Estimates for ideal, clean interfaces

According to ML-predicted r2SCAN+rVV10, HfGeO4(001)/Tl2PtCl6(111) has a work of interfacial separation of 0.29 J m-2.

At the ML-predicted r2SCAN+rVV10 level, TmMg(110)/Nb2GaC(10-10) shows a work of interfacial separation of 2.36 J m-2.